Machine-learning estimates, not calculations

Task: estimate the ML-predicted r²SCAN+rVV10 result for the TiRu(110) [Pm-3m]/Ti2GaN(0001) [P63/mmc] interface.
Answer: work of separation 5 J/m²